| Formula | Space group | Functional | C33 [GPa] |
|---|---|---|---|
| AuY | R-3m | ML-r2SCAN | 116 |
| GdCuIn2 | Cmcm | ML-r2SCAN | 111 |
| Al5Zn2CrRh2 | P4/mmm | ML-r2SCAN | 174 |
| Sc2Zn4GaAl | P4/mmm | ML-r2SCAN | 138 |
| CaY3Ti6N4O4 | R-3m | ML-r2SCAN | 288 |
| Mg2Mn3Al | P63/mmc | ML-r2SCAN | 146 |
| CaCdF5 | C2/c | ML-r2SCAN+U | 100 |
| SrInCu6Pd4Rh2 | Pmma | ML-r2SCAN | 202 |
| Ti2AuSb | P21/m | ML-r2SCAN | 167 |
| KAg2SbS4 | I222 | ML-r2SCAN | 39 |
| Mg16Zn4In7Ga4 | C2/m | ML-r2SCAN | 77 |
| Ca3Y3ScO8 | R-3m | ML-r2SCAN | 222 |